InGaP2 (space group I-42d, No. 122), (301)-oriented surface, from the bulk band edges / ML-HSE06 / VBM depth below vacuum 5.60 eV